At the ML-PBE0 level, AgF₆GaSr [No. 163] (remark: without LO-TO splitting) shows an ω_max(Γ) of 524 cm⁻¹.
According to ML-r²SCAN, Ba₂I₆La [No. 71] (remark: without LO-TO splitting) has an ω_max(Γ) of 127 cm⁻¹.
According to ML-r2SCAN+U, Ga₃HfO₁₈Ru₃Zr₂ [No. 160] (remark: without LO-TO splitting) has an ω_max(Γ) of 812 cm⁻¹.
At the ML-r²SCAN level, LiNaO₄W [No. 91] (remark: without LO-TO splitting) shows an ω_max(Γ) of 929 cm⁻¹.
At the ML-r2SCAN+U level, Cr₃O₁₂Se [No. 1] (remark: without LO-TO splitting) shows an ω_max(Γ) of 1107 cm⁻¹.
According to ML-r²SCAN, As₃Li₃Mg₂Zn [No. 44] (remark: without LO-TO splitting) has an ω_max(Γ) of 377 cm⁻¹.
At the ML-r2SCAN+rVV10 level, Fe₂Rb₃Se₄ [No. 62] (remark: without LO-TO splitting) shows an ω_max(Γ) of 285 cm⁻¹.
According to ML-r2SCANh, C₃N₆Y₂ [No. 12] (remark: without LO-TO splitting) has an ω_max(Γ) of 2119 cm⁻¹.
According to ML-r²SCAN, Ba₂Ca₃O₁₅Si₅ [No. 12] (remark: without LO-TO splitting) has an ω_max(Γ) of 1099 cm⁻¹.
At the ML-r²SCAN level, IrMgO₆Zn₂ [No. 187] (remark: without LO-TO splitting) shows an ω_max(Γ) of 744 cm⁻¹.
According to ML-r²SCAN, BiNb₂ [No. 139] (remark: without LO-TO splitting) has an ω_max(Γ) of 228 cm⁻¹.
At the ML-r2SCAN+rVV10 level, Sr4SSe3 [P2/c] (remark: without LO-TO splitting) shows an ω_max(Γ) of 210 cm⁻¹.
At the ML-r²SCAN level, Cd₄S₃Te [No. 160] (remark: without LO-TO splitting) shows an ω_max(Γ) of 285 cm⁻¹.
According to ML-r2SCANh, O₉W₂Y₂ [No. 2] (remark: without LO-TO splitting) has an ω_max(Γ) of 943 cm⁻¹.
According to ML-r2SCAN+rVV10, CsLaS2 [R-3m] (remark: without LO-TO splitting) has an ω_max(Γ) of 252 cm⁻¹.
According to ML-HSE06, AgAsCaO₆Ti [No. 216] (remark: without LO-TO splitting) has an ω_max(Γ) of 838 cm⁻¹.